Estimates, from a fitted model

# ML-estimated fundamental band gap [eV]; ML-estimated melting temperature T_m [kelvins]; ML-estimated ΔH_f [eV/atom]
zinc beryllium telluride (Zn$_{4}$BeTe$_{5}$) is 2.59, 1400, -0.56
cubic tin iron selenide (SnFe$_{4}$Se$_{8}$) [F$\bar{4}$3m] is 0.46, 1142, -0.40
CdO0.38Te0.62 is 1.04, 1172, -0.76
praseodymium holmium vanadium oxide (Pr$_{0.38}$Ho$_{0.62}$VO$_{4}$) is 3.46, 1965, -3.16
K$_{2}$Sn(PS$_{3}$)$_{2}$ is 2.62, 832, -0.78
magnesium tantalum oxide (Mg$_{3}$Ta$_{2}$O$_{8}$) is 5.08, 1984, -3.13
SrLa2Sn3O10 is 4.18, 2069, -2.79
calcium phosphide (CaP) is 1.11, 1697, -1.23